# Machine-learning estimates for possibly hypothetical materials

[ML-r2SCAN shifted to the HSE06 gap] Cs3TeO3H3 (R3): birefringence at 589 nm = 0.037